Values estimated by a neural network:

Calculations on the ZrGa4Sn2Rh2O15 (01-12) surface (P-3m1, trigonal) with ML-r2SCAN yield an E_vac − E_VBM of 5.58 eV.

Calculations on Cl in Mo at 550 K with ML-r2SCAN yield a free energy of grain boundary segregation of -2.26 eV.